A fitted model's guesses for possibly hypothetical materials:

BaSr3Ca3V4O17 in R-3m by ML-r²SCAN => mean electron effective mass 4.6 electron masses
Cl₆TiZn in Fm3̄m by ML-r²SCAN => mean electron effective mass 3.6 electron masses